# Learned estimates of DFT results for possibly hypothetical materials (not calculations)

ML-r2SCAN+rVV10 gives tetragonal TaRu(110) on cubic Mg2GeO4(111) (remark: this method failed a lab check) a work per unit area to separate the interface into two free surfaces of 3.44 J m⁻². ML-r2SCAN+rVV10 predicts that cubic NaCl(110) on tetragonal K2PdCl4(001) (remark: this method failed a lab check) has a work per unit area to separate the interface into two free surfaces of 0.31 J m⁻². ML-r2SCAN+rVV10 gives I41/a SrWO4(101) on P63/mmc YSF(0001) (remark: this method failed a lab check) a work per unit area to separate the interface into two free surfaces of 0.97 J m⁻². ML-r2SCAN+rVV10 gives C2/m Ni3Sn4(100) on Pm-3m YPd3(100) (remark: this method failed a lab check) a work per unit area to separate the interface into two free surfaces of 3.25 J m⁻². ML-r2SCAN+rVV10 gives orthorhombic ZnSiN2(010) on cubic GaAs(110) (remark: this method failed a lab check) a work per unit area to separate the interface into two free surfaces of 1.06 J m⁻². ML-r2SCAN+rVV10 predicts that cubic Ir(100) on HgTe2O5(010) [Pbcn] (remark: this method failed a lab check) has a work per unit area to separate the interface into two free surfaces of 1.54 J m⁻². ML-r2SCAN+rVV10 gives cubic LaB6(111) on orthorhombic TiGe2(010) (remark: this method failed a lab check) a work per unit area to separate the interface into two free surfaces of 1.55 J m⁻². ML-r2SCAN+rVV10 predicts that monoclinic ZrO2(11-1) on orthorhombic Sb2S3(100) (remark: this method failed a lab check) has a work per unit area to separate the interface into two free surfaces of 0.45 J m⁻².